Machine-learning estimates for possibly hypothetical materials (not first-principles results)

| Formula | Space group | Case | Method | Remark | Result |
|---|---|---|---|---|---|
| tetragonal Hg2Al3K4HF16 | P4_2/m | - | ML-r2SCAN meta-GGA | - | estimated energy gap 3.79 eV |
| Al0.25Ga0.75P/AlAs on GaAs(001) | - | - | ML-HSE06+SOC | this method failed a lab check | valence band offset E_v(first layer) − E_v(second layer) 0.14 eV |
| CoPt(100) (P4/mmm)/AlInN2(100) (Pmc2_1) [wurtzite (11-20)] | - | - | ML-r2SCAN+rVV10 | this method failed a lab check | work of separation 2.63 J m⁻² |
| Zn32O16SeS15 | I-4 | - | ML-r2SCAN meta-GGA | - | B_0 105 GPa |
| YAgGe | I41/a | - | ML-r2SCAN meta-GGA | - | electron-phonon resistivity at 300 K 68 μΩ cm |
| monoclinic AuAgBa2 | P2_1/m | (10-1) surface plane | ML-r2SCAN meta-GGA | - | surface energy 0.40 J m⁻² |
| In0.3125Al0.625Ga0.0625As0.0625P0.9375/MgS0.875Te0.125 heterojunction, (110) orientation, at the in-plane lattice constant of InAs | - | - | ML-HSE06+SOC | this method failed a lab check | valence band offset E_v(first layer) − E_v(second layer) 0.99 eV |
| orthorhombic Sr2Ra3B10O20 | Pnc2 | - | ML-r2SCAN+rVV10 | - | modulus of rigidity (G) 33.5 GPa |
| single-layer BiOI contacted by Cd(0001) | - | - | ML-r2SCAN+rVV10 | - | unrelaxed W_sep 0.34 J m⁻² |
| cubic Al3InN4 | P-43m | Al monovacancy | ML-DD-RSH-CAM | further charges may be stable | charge-state transition level (0/+) referenced to the VBM 2.00 eV |
| Sr2SiAg4P7Au6 | I-4m2 | - | ML-r2SCAN meta-GGA | - | modulus of rigidity (G) 27.4 GPa |
| a-Al2O3-B2O3-TiO2 (molar ratio 72.8:21.4:5.8) | - | - | ML-r2SCAN meta-GGA | a learned potential made the glass | ε(0) 7.6 |
| Zr10Ni5Ge9 | I4/mcm | Ge and Zr on each other's sites, charge: 0 | ML-r2SCAN meta-GGA | - | formation energy of a pair of neighbouring anti-site defects 2.86 eV |
| W87Zn13 amorphous alloy | - | - | ML-r2SCAN meta-GGA | a learned potential made the glass | ρ 16.65 g/cm^3 |
| tetragonal In2C | I4_1/amd | (100) surface plane | ML-r2SCAN meta-GGA | - | surface energy 0.42 J m⁻² |
| tetragonal Na2SrH6CO6 | P-4m2 | - | ML-r2SCAN+rVV10 | - | heat of formation -1.53 eV/atom |
| melilite-type V2ZnNa2O7 | - | - | ML-r2SCAN meta-GGA | without LO-TO splitting | highest Γ-point phonon frequency 972 cm^-1 |
| rhombohedral Fe3Te4 | R-3 | (10-11) surface plane | ML-r2SCAN meta-GGA | - | work function Φ 5.00 eV |
| trigonal CrCaMgO6 | P-31c | - | ML-r2SCAN meta-GGA | - | B_0 103 GPa |
| WIr/CdSe(0001) | - | - | ML-r2SCAN with HSE06 band edges | this method failed a lab check | n-type Schottky barrier height -0.36 eV |
| orthorhombic Sm10P3As8O10 | Pnnm | - | ML-r2SCAN meta-GGA | - | B_0 89 GPa |
| monoclinic Ga3RhMg3 | C2/m | (113) surface plane | ML-DFT (PBEsol) | - | work function Φ 4.04 eV |
| hexagonal Sc3SnN2 | P6_3/mmc | (10-12) surface plane | ML-r2SCAN meta-GGA | - | surface energy 1.51 J m⁻² |
| Si0.125Ge0.875/Hg0.3125Zn0.6875S0.6875Se0.3125 heterojunction, (001) orientation, at the in-plane lattice constant of Si0.125Ge0.875 | - | - | ML-HSE06+SOC | this method failed a lab check | conduction band offset E_c(second layer) − E_c(first layer) -0.47 eV |
| KIr2Sn | P63/mmc | - | ML-r2SCAN meta-GGA | - | modulus of rigidity (G) 24.9 GPa |
| tetragonal MoSrRa2O6 | I4/m | La at the Sr position | ML-r2SCAN+rVV10 with HSE06 band edges | further charges may be stable | charge-state transition level (0/+) referenced to the VBM 3.20 eV |
| Y5Sn4 | I4/mmm | - | ML-r2SCAN, from the Fermi surface | - | directionally averaged Drude plasma energy 1.98 eV |
| Ca6NiSb2 | P-62m | (20-21) surface | ML-r2SCAN+rVV10 | - | work function Φ 2.85 eV |
| Re(0001)–Ta2Si(112) interface | - | - | ML-r2SCAN+rVV10 | this method failed a lab check | work of separation 4.82 J m⁻² |
| Ti2AlN(0001) (P6_3/mmc) on top of Ge(100) (Fd-3m) | - | - | ML-r2SCAN+rVV10 with HSE06 band edges | this method failed a lab check | n-type Schottky barrier height 0.60 eV |
| monoclinic Be12Mg5Rb5P13 | Cc | - | ML-r2SCAN meta-GGA | - | ion-clamped dielectric constant 6.78 |
| monolayer SnSe on Au(100) | - | - | ML-r2SCAN+rVV10 | - | unrelaxed W_sep 1.02 J m⁻² |